Estimated by a model fitted to DFT

Within ML-HSE06, a nearest-neighbor pair of the O vacancy and a Sn atom occupying a Zr site in monoclinic ZrO2 (remark: shallow levels aren't counted) is found to have a E(+2/0) − E_VBM of 3.06 eV.

Within ML-r2SCAN, P interstitial [+5] in SiO2 (α-quartz) is found to have a kinetic barrier to long-range diffusion of 1.92 eV.

The nearest-neighbour pair of S at a site normally held by As and Mg at a site normally held by In in In0.5Ga0.5As, with In and Ga in alternate (001) planes (the real alloy is mostly random) was studied in ML-estimated HSE06, where its binding energy of the neutral pair equals 1.18 eV.

Migration of interstitial Au in TiO2 (P42/mnm) (rutile, charge +2) was studied in ML-HSE06, where its kinetic barrier to long-range diffusion equals 0.76 eV.

Within surrogate HSE06, mobile interstitial Hf with charge +4 in BeO (wurtzite) is found to have a diffusion barrier of 2.79 eV.

A complex of one Pt atom in place of a host Si atom and an extra N atom between lattice sites at nearest-neighbour separation in zinc-blende SiGe (F-43m) (an ordered alloy) was studied in ML-HSE06, where its binding energy (positive if they attract) (Pt_Si(0) + N_i(-1) → Pt_Si–N_i(-1)) equals 0.83 eV.

Within estimated HSE06, a complex of a Be atom at an interstitial site and a Cr_i interstitial in diamond-cubic Ge (Fd-3m) is found to have a complex binding energy, Be_i(0) + Cr_i(+1) → Be_i–Cr_i(+1) of 0.98 eV.

A complex of substitutional Li on the Al site and substitutional Nb on the Al site at nearest-neighbour separation in alpha-Al2O3 (R-3c) was studied in ML-HSE06 (remark: shallow levels aren't counted), where its energy of the -1/-2 transition above the valence band top equals 6.06 eV.